Q: What does ML-r²SCAN give for the (151) surface of LiCu2AlO4 [Cmmm]?
A: The surface energy σ is 0.98 J m-2.

Q: What does ML-r2SCAN+rVV10 give for ZrPdO3 [P21/m]?
A: The valence-band hole effective mass is 2.11 m_0.

Q: What does ML-r2SCAN+rVV10 give for the (001) surface of GeSO4 [P-1] (from the bulk band edges)?
A: The ionization potential (IP) is 6.74 eV.

Task: estimate the ML-r²SCAN result for Co2SrGe2 (103) [I4/mmm].
Answer: surface energy σ 1.01 J m-2

Q: What does ML-HSE give for Sr_Na in ErNaCs2Cl6 [Fm-3m] (remark: further charges may be stable; 4f levels left out)?
A: The (+/0) charge transition level above the VBM is 6.22 eV.

Task: estimate the ML-r²SCAN result for AlIn2Sn2AsPd18 [Amm2].
Answer: predicted E_g 0.00 eV

Q: What does ML-r²SCAN give for Cu2SbO5H [Pnma] (remark: without LO-TO splitting)?
A: The top zone-centre optical mode is 3312 1/cm.

Task: estimate the ML-r2SCANh result for Ga2SbAs [I-42d].
Answer: predicted E_g 1.19 eV

Task: estimate the ML-r2SCAN+rVV10 result for TiW (100) [bcc (100)] on top of CaCd2Sb2 (0001) (remark: this method failed a lab check).
Answer: separation work 2.23 J m-2

Q: What does ML-r2SCAN with HSE06's shift give for Si0.92Ba0.08O1.92 glass (remark: a learned potential made the glass; this method failed a lab check)?
A: The predicted E_g (Tauc) is 6.92 eV.

Q: What does ML-r2SCAN+rVV10 give for P-4m2 InGaSb2(001) [zincblende (100)] on R-3m PtCoO2(01-12), fit 3 (remark: this method failed a lab check)?
A: The separation work is 1.26 J m-2.

Q: What does ML-r2SCAN+U give for BiNi10Cu21O48 [P1]?
A: The predicted E_g is 0.03 eV.

Task: estimate the ML-r²SCAN result for PtCuTe [P-3m1].
Answer: intrinsic resistivity at 300 K 20.3 μΩ·cm

Q: What does ML-r2SCAN+rVV10 give for the interface between CuPd (110) and Co-terminated FeSi-type CoSi (111) (remark: this method failed a lab check)?
A: The ideal work of separation (W_sep) is 3.48 J m-2.

Task: estimate the ML-r2SCAN+U result for the Ca–Si antisite pair in CaSi7F12 [Im-3] (charge: 0).
Answer: energy cost of swapping two nearby atoms 3.40 eV

Task: estimate the ML-HSE06+D3 result for NaLiAl10Te4P8 [C2/c].
Answer: predicted E_g 1.85 eV

Task: estimate the ML-r²SCAN result for non-crystalline Zr₁₇.₂Sn₁₁In₆.₂O₆₅.₆ (remark: a learned potential made the glass).
Answer: static dielectric constant 18.6

Task: estimate the ML-r2SCAN+U+rVV10 result for TaCoNaO4 (100) [Pbcn].
Answer: ionization potential (IP) 4.25 eV

Q: What does ML-r2SCAN+rVV10 with HSE06 band edges give for the interface between K (110) and GeO2 (0001) (quartz type)?
A: The electron injection barrier is 0.05 eV.

Task: estimate the ML-r2SCAN+U+rVV10 result for Hg2HF5 [C2/m].
Answer: electron effective mass m* 0.48 m_0

Task: estimate the ML-r²SCAN result for a neutral O vacancy in NiZrV2O8 [I-4m2] (O-rich).
Answer: energy of formation 4.74 eV

Q: What does ML-r2SCAN+U and PBEsol+U give for Cr2Fe6As3RuO20 [P21]?
A: The electronic part of the relative permittivity (ε_el) is 6.95.

Q: What does ML-r²SCAN give for Rh5Ni21Co10 [P4/mbm]?
A: The formation energy per atom is 0.00 eV/atom.

Q: What does ML-HSE06 with spin–orbit coupling give for an InxGa1−xP (x = 0.1875)/Zn0.375Cd0.3125Mg0.3125Se heterostructure on InP(001) (remark: this method failed a lab check)?
A: The CBM of the second layer relative to the first layer is -0.02 eV.